Rough figures, taken from calculations and perturbed at random

[approximate HSE06] HfO2 (space group Pca21), complex of a N_O substitution and substitutional nitrogen on the oxygen sublattice: binding energy (positive if they attract) (N_O(-1) + N_O(-1) → N_O–N_O(-2)) = -0.06 eV
[approximate HSE06] HfZrO4 (space group Pc), first-neighbour pair formed by Mg at a site normally held by Hf and F substituting for O, an ordered alloy (remark: the host may rearrange around F_O–Mg_Hf(+1); the host may rearrange around Mg_Hf(0)): binding energy of the complex formed via F_O(+1) + Mg_Hf(0) → F_O–Mg_Hf(+1) = 1.35 eV
[approximate HSE06] monoclinic Ga2O3, one H atom in an interstitial position and Li occupying one Ga site on neighbouring sites: binding energy (positive if they attract) (Li_Ga(-2) + H_i(+1) → Li_Ga–H_i(-1)) = 1.59 eV
[approximate HSE06] α-Al2O3 (space group R-3c), C on Al's site next to N on O's site: neutral-state association energy = 4.61 eV
[approximate HSE06] c-Si, Te_Si-F_i complex: binding energy (positive if they attract) (Fermi level at the conduction band's bottom) = 1.07 eV
[approximate HSE06] 3C-SiC, vacant C site in the first coordination shell of O occupying one C site: binding energy (positive if they attract) (O_C(+2) + v_C(+1) → O_C–v_C(+3)) = -0.14 eV
[approximate HSE06] wurtzite AlN (space group P63mc), substitutional Li on the Al site in the first coordination shell of Li substituting for Al (remark: Li_Al–Li_Al can rearrange into a lower defect): reaction energy gain for Li_Al(-1) + Li_Al(-1) → Li_Al–Li_Al(-2) = -0.01 eV
[approximate HSE06] monoclinic ZrO2, Nb on Zr's site next to Sc on Zr's site: binding energy (positive if they attract) (Nb_Zr(-1) + Sc_Zr(-1) → Nb_Zr–Sc_Zr(-2)) = 0.19 eV
[approximate HSE06] zinc-blende GaAs, nearest-neighbour configuration of one Be atom in place of a host Ga atom and the As monovacancy (remark: the host may rearrange around Be_Ga–v_As(-2); v_As can rearrange into a lower defect): binding energy associated with Be_Ga(-1) + v_As(-1) → Be_Ga–v_As(-2) = -0.18 eV
[approximate HSE06] wurtzite GaN, Fe on Ga's site next to P on N's site: binding energy of the pair in charge state +1 = 0.74 eV